compound & theory & remark & result \\
\hline
In0.25Al0.75Sb/InAs on GaSb(001) & ML-HSE06 + SOC & this method failed a lab check & conduction band step from In$_{0.25}$Al$_{0.75}$Sb to InAs -1.40 eV \\
junction between Al$_{0.0625}$Ga$_{0.9375}$As$_{0.1875}$Sb$_{0.8125}$ and AlSb grown on InP(001) & ML-HSE06 + SOC & this method failed a lab check & conduction band step from Al$_{0.0625}$Ga$_{0.9375}$As$_{0.1875}$Sb$_{0.8125}$ to AlSb 0.06 eV \\